formula  symmetry  functional  unscreened plasma frequency [eV]
monoclinic Co2Mn6Ta9Ti3V4  #12  ML-r²SCAN  2.94
Ti2NiGe  P21/m  ML-r²SCAN  3.08
orthorhombic KBa3O2 (potassium barium oxide)  #63  ML-r²SCAN  1.77
orthorhombic Nb5W intermetallic  #65  ML-r²SCAN  7.53
monoclinic Y2Cu17N2 (yttrium copper nitride)  #12  ML-r²SCAN  3.55
monoclinic Ge2Mg4Sb5  #10  ML-r²SCAN  3.62
monoclinic NaLa5Ir4 intermetallic  #12  ML-r²SCAN  2.41
rhombohedral Ba2IrGa intermetallic  #160  ML-r2SCAN+rVV10  2.57